Within ML-PBEsol with spin–orbit coupling, orthorhombic SrYRh2In4 (space group Amm2) is found to have an electrical resistivity at 300 K of 31.2 μΩ cm.
tetragonal TiMn7 (space group P4/mmm) was studied in ML-DFT-r2SCAN, where its electrical resistivity at 300 K equals 40.6 μΩ cm.
rhombohedral Nb2B2N (space group R-3m) was studied in ML-DFT-r2SCAN, where its electrical resistivity at 300 K equals 18.4 μΩ cm.
YbCoGe2 (space group Cmcm) was studied in ML-DFT-r2SCAN, where its electrical resistivity at 300 K equals 25.0 μΩ cm.
trigonal Bi5PtRhO12 (space group P-3m1) was studied in ML-DFT-r2SCAN, where its electrical resistivity at 300 K equals 96 μΩ cm.
Within ML-DFT-r2SCAN, orthorhombic LiCa2Ni6Al7Si2 (space group Cmmm) is found to have an electrical resistivity at 300 K of 12.6 μΩ cm.
Within ML-DFT-PBEsol, Fe3PdN (space group Pm-3m) is found to have an electrical resistivity at 300 K of 32.4 μΩ cm.
Within ML-PBEsol with spin–orbit coupling, W9Au6Si16 (space group I4/mmm) is found to have an electrical resistivity at 300 K of 38.7 μΩ cm.
Within ML-DFT-r2SCAN, hexagonal TiNbN2 (space group P6_3/mmc) is found to have an electrical resistivity at 300 K of 49 μΩ cm.
Ca9AlGa3Si2 (space group Cmm2) was studied in ML-DFT-r2SCAN, where its electrical resistivity at 300 K equals 107 μΩ cm.
Within ML-DFT-r2SCAN, hexagonal CaBeSn (space group P-62m) is found to have an electrical resistivity at 300 K of 48 μΩ cm.
Within ML-DFT-r2SCAN, Ni4Sn3As9Ir8 (space group Pna21) is found to have an electrical resistivity at 300 K of 63 μΩ cm.
Within ML-DFT-r2SCAN, orthorhombic La5In18Ag30Se12 (space group Immm) is found to have an electrical resistivity at 300 K of 69 μΩ cm.
Within ML-DFT-r2SCAN, rhombohedral Sr2Sc3ZnInGa5 (space group R3m) is found to have an electrical resistivity at 300 K of 53 μΩ cm.
Within ML-PBEsol with spin–orbit coupling, YRu4Zn6 (space group I-42m) is found to have an electrical resistivity at 300 K of 91 μΩ cm.
Within ML-DFT-r2SCAN, monoclinic FeRh2Se4 (space group Cm) is found to have an electrical resistivity at 300 K of 159 μΩ cm.
Within ML-DFT-r2SCAN, orthorhombic LaRu2B2 (space group Fddd) is found to have an electrical resistivity at 300 K of 57 μΩ cm.
orthorhombic CsAg2Te2 (space group Pnma) was studied in ML-PBEsol with spin–orbit coupling, where its electrical resistivity at 300 K equals 76 μΩ cm.
Ti3NiTh2C (space group Fd-3m) was studied in ML-DFT-PBEsol, where its electrical resistivity at 300 K equals 167 μΩ cm.
Within ML-PBEsol with spin–orbit coupling, cubic BaPtGa (space group P2_13) is found to have an electrical resistivity at 300 K of 65 μΩ cm.
orthorhombic ZnCrSnS4 (space group Imma) was studied in ML-DFT-r2SCAN, where its electrical resistivity at 300 K equals 66 μΩ cm.
Ta4NiP (space group P4/mcc) was studied in ML-PBEsol with spin–orbit coupling, where its electrical resistivity at 300 K equals 70 μΩ cm.
trigonal Tl8LiTe (space group P3m1) was studied in ML-DFT-PBEsol, where its electrical resistivity at 300 K equals 68 μΩ cm.
Within ML-DFT-r2SCAN, Zr3VPt12 (space group P4/mmm) is found to have an electrical resistivity at 300 K of 20.1 μΩ cm.
Within ML-DFT-r2SCAN, rhombohedral Y3Ta2C5 (space group R-3m) is found to have an electrical resistivity at 300 K of 49 μΩ cm.
Within ML-PBEsol with spin–orbit coupling, tetragonal TaRuPt2 (space group I4/mmm) is found to have an electrical resistivity at 300 K of 21.3 μΩ cm.
Within ML-DFT-PBEsol, ZrWC2 (space group P63/mmc) is found to have an electrical resistivity at 300 K of 28.3 μΩ cm.
Ag3Pt15S8O16 (space group C2/m) was studied in ML-PBEsol with spin–orbit coupling, where its electrical resistivity at 300 K equals 60 μΩ cm.
Within ML-DFT-PBEsol, tetragonal GdCuAs2 (space group P4/nmm) is found to have an electrical resistivity at 300 K of 21.3 μΩ cm.
Within ML-DFT-r2SCAN, monoclinic GaAgSn6Au (space group C2/m) is found to have an electrical resistivity at 300 K of 34.0 μΩ cm.
orthorhombic K3CaCd2As3Pt4 (space group Pnma) was studied in ML-PBEsol with spin–orbit coupling, where its electrical resistivity at 300 K equals 64 μΩ cm.
rhombohedral BaSr11Ca3Mg2Au2 (space group R3m) was studied in ML-DFT-r2SCAN, where its electrical resistivity at 300 K equals 66 μΩ cm.